Surrogate-model predictions

ML-predicted HSE06 gives P in place of one O atom next to a vacancy on the Hf site in monoclinic HfO2 (remark: shallow levels aren't counted) a +5/+3 ionization level above the VBM of 1.25 eV. ML-estimated HSE gives interstitial vanadium neighboring a substitutional germanium impurity at the silicon site in 3C-SiC (space group F-43m) (remark: shallow levels aren't counted) a trap level E_t − E_v (3+/2+) of 0.49 eV.